Estimated by a model fitted to DFT

| crystal | symmetry | case | functional | remark | result |
|---|---|---|---|---|---|
| hexagonal BN | - | complex of Li at a B site and a Zr atom occupying a B site | estimated HSE06 | - | charge-neutral pair binding energy 4.13 eV |
| germanium | - | carbon at a germanium site next to an extra, interstitial germanium atom | ML-estimated HSE06 | - | binding energy of the +2 complex 0.84 eV |
| C | Fd-3m | Pt substituting for C with Ag at a site normally held by C as its nearest neighbour | surrogate HSE06 | shallow levels aren't counted | (+1/0) level measured from the valence band maximum 1.45 eV |
| CdTe | F-43m | Au_i, q = -1, zinc-blende | ML-predicted r2SCAN | - | rate-limiting migration barrier 0.76 eV |
| Al2O3 | R-3c | W substituting Al and migrating via a Al vacancy [-2], corundum | ML-estimated r2SCAN | - | migration barrier 2.94 eV |
| baddeleyite-type HfO2 | - | complex of the Si_Hf substitutional defect and one Si atom in place of a host O atom at nearest-neighbour separation | surrogate HSE06 | shallow levels aren't counted | transition level above valence band (+2/0) 3.26 eV |
| SiGe, ordered as zinc blende (the real alloy is random) | - | single O interstitial as a nearest neighbour of Na substituting for Si | estimated HSE06 | shallow levels aren't counted | ε(-2/-3) − E_V 1.08 eV |
| wurtzite AlN | P63mc | nearest-neighbour pair of one Ge atom in place of a host Al atom and a single Na interstitial | surrogate HSE06 | shallow levels aren't counted | thermodynamic 0/-1 level above the valence band 5.42 eV |
| bixbyite In2O3 | - | nearest-neighbour pair of interstitial Fe and interstitial Cu | estimated HSE06 | - | energy released by the reaction Cu_i(+2) + Fe_i(+2) → Cu_i–Fe_i(+4) -1.06 eV |
| cubic Y2O3 | Ia-3 | Na atom occupying an Y site next to P replacing an O atom | estimated HSE06 | - | energy lowering upon pairing, Na_Y(-2) + P_O(-1) → Na_Y–P_O(-3) -0.45 eV |
| hafnon, HfSiO4 | - | interstitial Mn atoms, q = +3 | ML-estimated r2SCAN | - | rate-limiting migration barrier 0.67 eV |
| CaF2 | - | mobile interstitial As in charge state +3, fluorite-type | surrogate r2SCAN | - | migration enthalpy 1.94 eV |